Estimates, from a fitted model

Columns: ML-estimated band gap [eV]; ML-estimated shear modulus μ [GPa]; ML-estimated θ_D [kelvins]; ML-estimated bulk modulus B [GPa]; ML-estimated energy of formation [eV per atom]
Na1.4Li0.6CeN2: 1.85, 48.9, 430, 78, -0.96
Y(GaS2)3: 2.90, 25.4, 300, 52, -1.31
TeS2: 1.82, 11.8, 180, 16.3, 0.00
SiOsS: 1.42, 123, 440, 185, -0.49
Al0.1Ga0.9P: 2.28, 53, 440, 86, -0.54
K0.95Tl0.05V2I3O13: 2.28, 19.9, 270, 33.9, -1.23
MnHgTe2: 0.82, 13.9, 140, 36.1, -0.33
TlAgS2: 1.31, 13.7, 170, 45.5, -0.19
KLa3(IO2)2: 4.78, 23.4, 230, 39.5, -3.15
GaBi2ClO4: 2.68, 36.7, 290, 73, -1.59
La9Ga3Cu3Pb2S23: 2.08, 29.9, 270, 63, -1.69
Ce4S7: 1.48, 38.3, 300, 80, -2.31
K2MoO3: 1.64, 23.0, 310, 47.6, -1.98
Rb3Bi0.52Sb1.48Cl9: 2.70, 7.8, 160, 15.6, -1.54
Ba1.724H1.947F0.5Cl: 4.13, 20.1, 250, 35.7, -1.89
Nd0.8Dy0.2CuS2: 2.05, 38.5, 300, 78, -1.60
Ag6HgBi3BrCl15: 2.58, 7.3, 130, 25.2, -0.81
BrLi6PSe5: 2.81, 13.6, 240, 28.5, -1.16
Na3SCl: 3.82, 17.1, 340, 27.9, -1.57
Gd8Nd10O27: 5.24, 66, 390, 140, -3.76
CuInSe0.65S1.35: 1.29, 24.6, 250, 63, -0.58
CrNi2O5: 1.54, 52, 490, 104, -1.48
Ba1.2Sr1.8V2O8: 3.72, 36.0, 360, 75, -3.08
GeS0.91Se0.09: 1.55, 22.1, 270, 36.2, -0.34